CaSrBr4 in C2/m / ML-r2SCAN+rVV10 / ΔEf: -2.3 eV atom⁻¹
monoclinic MnVTe3 in #11 / ML-DFT (r2SCAN) / ΔEf: -0.5 eV atom⁻¹